Estimates for ideal, clean interfaces

Crystal	Functional	Remark	Ideal work of separation [J/m^2]
P63/mmc Cr2AlC(0001) on P-6m2 WC(10-11)	estimated r²SCAN+rVV10	-	5.3
PbSe(100) on a KLaS2(0001) substrate	estimated r²SCAN+rVV10	-	0.2
ScAs(100) on a PtGe2(110) substrate	estimated r²SCAN+rVV10	-	1
MoP2(010) on a V3Sn(100) substrate	estimated r²SCAN+rVV10	-	3.1
BaZnF4(010) on a MnF2(100) substrate	estimated r²SCAN+rVV10	-	0.5
Pbca HfO2(010) on P21/c La2SiO5(100)	estimated r²SCAN+rVV10	-	1.9
Rh(100) on a hexagonal NbN(10-10) substrate	estimated r²SCAN+rVV10	-	3.2
PdTe(10-10) on a PtCoO2(01-12) substrate	estimated r²SCAN+rVV10	-	1.1
TaTe4(100) on a SnO2(110) substrate	estimated r²SCAN+rVV10	this method failed a lab check: work of separation	0.6
Pt(001) on Ta-ended TaN(0001) (tungsten carbide structure)	estimated r²SCAN+rVV10	this method has passed no lab check, and failed one on pairs that react	6.9
Cu3Al(021) on a PdGe(101) substrate	estimated r²SCAN+rVV10	-	2.7
Bi(0001) on NaF(110) (rock salt structure)	estimated r²SCAN+rVV10	this method failed a lab check: a work of adhesion's change between two substrates	0.2
PtGe2(101) on a Sc3InN(110) substrate	estimated r²SCAN+rVV10	-	2.6
Cu2CdSnTe4(001) on a ZnO(10-10) substrate	estimated r²SCAN+rVV10	-	0.6
Pd3Sn(111) on a ScAl3N4(010) [wurtzite (11-20)] substrate	estimated r²SCAN+rVV10	this method failed a lab check: work of separation	1.7
YCu5(10-10) on a LaS(100) substrate	estimated r²SCAN+rVV10	-	1.6
Ac(100) on a LiPd(10-11) substrate	estimated r²SCAN+rVV10	-	1.9
P-3m1 SrZn2P2(0001) on R-3m RbHoS2(0001)	estimated r²SCAN+rVV10	-	0.2
Nb2AlC(0001) on a TiB2(0001) substrate	estimated r²SCAN+rVV10	-	8.2
Ti3B4(001) on a Co2Si(100) substrate	estimated r²SCAN+rVV10	-	5.6
BaAu2P4(001) on a NiF2(110) substrate	estimated r²SCAN+rVV10	-	0.6
Co(0001)/Al2SiO5(001) interface	estimated r²SCAN+rVV10	this method failed a lab check: a work of adhesion's change between two substrates	1
ScPt3(110) on an AgInO2(01-12) substrate	estimated r²SCAN+rVV10	this method failed a lab check: work of separation	1.9
RbSmSe2(10-11) on a CaZn2As2(10-11) substrate	estimated r²SCAN+rVV10	-	0.5